Values estimated by a neural network for real and hypothetical materials (not simulated directly).

formula & symmetry & system & method & VBM depth below vacuum [eV] \\
\hline
Sc₃TlGa₃HS₁₀ & Pc, #7 & (100) surface plane, from the bulk band edges & ML-HSE06 & 6.75 \\
C₁₄H₂₀O₂ & P1̄, #2 & (010) surface plane, from the bulk band edges & ML-r2SCAN & 5.20 \\
Y₄TiNi₂O₁₀ & C222₁, #20 & (110) surface plane, from the bulk band edges & ML-r2SCAN & 5.03 \\
Ba₂AlSbTe₅ & Cmc2₁, #36 & (010) surface plane, from the bulk band edges & ML-r2SCAN+rVV10 & 5.35 \\
ordered Mg₀.₅Zn₀.₅O & I4̄2d, #122 & (110) surface plane, from the bulk band edges & ML-r2SCAN & 6.06 \\
V₄NiP₂HO₁₅ & P4̄2m, #111 & (001) surface plane, from the bulk band edges & ML-HSE06 & 7.05 \\
K₃Cd₂SbO₆ & C2/m, #12 & (201̄) surface plane, from the bulk band edges & ML-HSE06 & 4.62 \\
Bi5O7(NO3) & P21/c & (10-2) surface, from the bulk band edges & ML-r2SCAN & 5.91 \\
OsSbSe & P2₁/c, #14 & (010) surface plane, from the bulk band edges & ML-HSE06 & 5.38 \\
Al₂TeSe₂ & I4₁md, #109 & (110) surface plane, from the bulk band edges & ML-r2SCAN+rVV10 & 5.69 \\
CuAlF6 & R-3 & (10-14) surface, from the bulk band edges & ML-r2SCAN+U & 10.76 \\
HfCuO4 & I41md & (103) surface, from the bulk band edges & ML-HSE06 & 7.73 \\